Ba4Ce3ZrO12 (#167) | ML-HSE06 | predicted band gap 4.23 eV
MgMnScSe4 (C2/c) | ML-HSE06 | predicted band gap 0.04 eV
Mg3H3Br2Cl (#12) | ML-HSE06 | predicted band gap 5.24 eV
C15H14I3O2Na (#2) | ML-HSE06 | predicted band gap 3.09 eV
SnAlSi2H4 (Pm) | ML-HSE06 | predicted band gap 1.74 eV
Mg2CdPb (#63) | ML-HSE06+D3 | predicted band gap 0.00 eV
Tl4Au6Se5 (#157) | ML-GW (G0W0@r2SCAN) | predicted band gap 1.94 eV
Mn2(TeO3)F2 (#56) | ML-HSE06 | predicted band gap 4.07 eV
K2MnCrO6 (#12) | ML-HSE06 | predicted band gap 3.25 eV
Rb2CuP4S9O3 (#18) | ML-HSE06 | predicted band gap 2.58 eV
Y2NpN4 (#55) | ML-HSE06 | predicted band gap 2.37 eV
Mo8O23(O2) (#1) | ML-HSE06 | predicted band gap 2.34 eV
AuSb7Te16F48 (#1) | ML-HSE06 | predicted band gap 0.79 eV
Sc4CSe3 (#36) | ML-HSE06 | predicted band gap 0.00 eV
CaAg2NpBr8 (#10) | ML-HSE06 | predicted band gap 1.41 eV
Na2CdS2 (#72) | ML-GW (G0W0@r2SCAN) | predicted band gap 3.61 eV